compound; functional; remark; result
InP/AlAs0.75Sb0.25 on InP(001); ML-HSE06 + spin-orbit coupling; this method failed a lab check; band offset VBM(InP) − VBM(AlAs0.75Sb0.25) -0.31 eV
InGaAs (In content 56.25%)/AlAsSb (Sb content 62.5%) interface grown on GaAs(001); ML-HSE06 + spin-orbit coupling; this method failed a lab check; band offset VBM(In0.5625Ga0.4375As) − VBM(AlAs0.375Sb0.625) -0.19 eV
CdSe/In0.9375Ga0.0625As0.9375Sb0.0625 interface grown on GaSb(110); ML-HSE06 + spin-orbit coupling; this method failed a lab check; band offset VBM(CdSe) − VBM(In0.9375Ga0.0625As0.9375Sb0.0625) -0.89 eV
GaAsSb (Sb content 43.75%)/InGaAs (In content 56.25%) interface grown on ZnSe(001); ML-HSE06 + spin-orbit coupling; this method failed a lab check; band offset VBM(GaAs0.5625Sb0.4375) − VBM(In0.5625Ga0.4375As) 0.37 eV
GeSn (Sn content 12.5%)/SiGe (Ge content 50%) interface grown on Si(001); ML-HSE06 + spin-orbit coupling; this method failed a lab check; band offset VBM(Ge0.875Sn0.125) − VBM(Si0.5Ge0.5) 0.80 eV
In0.1875Ga0.8125N/Al0.875Ga0.125N on Al0.5Ga0.5N(0001); ML-HSE06 + spin-orbit coupling; this method failed a lab check; band offset VBM(In0.1875Ga0.8125N) − VBM(Al0.875Ga0.125N) 0.92 eV
Zn0.9375Cd0.0625Se/In0.875Ga0.125As0.875Sb0.125 on GaSb(001); ML-HSE06 + spin-orbit coupling; this method failed a lab check; band offset VBM(Zn0.9375Cd0.0625Se) − VBM(In0.875Ga0.125As0.875Sb0.125) -0.68 eV
Zn0.375Cd0.625Se/In0.5625Al0.4375As on InP(001); ML-HSE06 + spin-orbit coupling; this method failed a lab check; band offset VBM(Zn0.375Cd0.625Se) − VBM(In0.5625Al0.4375As) -0.61 eV
Hg0.1875Zn0.8125S0.25Se0.75/AlAs0.0625P0.75Sb0.1875 interface grown on GaAs(001); ML-HSE06 + spin-orbit coupling; this method failed a lab check; band offset VBM(Hg0.1875Zn0.8125S0.25Se0.75) − VBM(AlAs0.0625P0.75Sb0.1875) -0.48 eV
SiGe (Ge content 96.875%)/ZnCdS (Zn content 18.75%) interface grown on Si0.75Ge0.25(110); ML-HSE06 + spin-orbit coupling; this method failed a lab check; band offset VBM(Si0.03125Ge0.96875) − VBM(Zn0.1875Cd0.8125S) 1.96 eV
ZnCdSe (Zn content 31.25%)/In0.9375Ga0.0625As0.25P0.75 interface grown on GaP(110); ML-HSE06 + spin-orbit coupling; this method failed a lab check; band offset VBM(Zn0.3125Cd0.6875Se) − VBM(In0.9375Ga0.0625As0.25P0.75) -0.54 eV
Al0.9375Ga0.0625Sb/In0.25Ga0.75Sb on AlAs(001); ML-HSE06 + spin-orbit coupling; this method failed a lab check; band offset VBM(Al0.9375Ga0.0625Sb) − VBM(In0.25Ga0.75Sb) -0.52 eV
SiGe (Ge content 56.25%)/SiGe (Ge content 87.5%) interface grown on Si(001); ML-HSE06 + spin-orbit coupling; this method failed a lab check; band offset VBM(Si0.4375Ge0.5625) − VBM(Si0.125Ge0.875) -0.33 eV
In0.3125Al0.3125Ga0.375P/AlAsP (P content 31.25%) interface grown on AlAs0.9375P0.0625(001); ML-HSE06 + spin-orbit coupling; this method failed a lab check; band offset VBM(In0.3125Al0.3125Ga0.375P) − VBM(AlAs0.6875P0.3125) 0.07 eV
InAsP (P content 43.75%)/GaAs interface grown on InP(001); ML-HSE06 + spin-orbit coupling; this method failed a lab check; band offset VBM(InAs0.5625P0.4375) − VBM(GaAs) -0.24 eV
In0.25Ga0.75As0.1875Sb0.8125/In0.8125Ga0.1875As0.5Sb0.5 on InP(001); ML-HSE06 + spin-orbit coupling; this method failed a lab check; band offset VBM(In0.25Ga0.75As0.1875Sb0.8125) − VBM(In0.8125Ga0.1875As0.5Sb0.5) 0.14 eV